compound	space group	case	method	remark	result
tetragonal LiMn2InSe4	I-42m	point defect N(Se)	ML-r²SCAN with HSE06 band edges	further charges may be stable	acceptor level (0/-) above Ev 0.71 eV
La14.6Al10.4Ta10.7O64.3 glass	-	-	ML-DFT (r2SCAN)	a learned potential made the glass	estimated bandgap with tail states 4.16 eV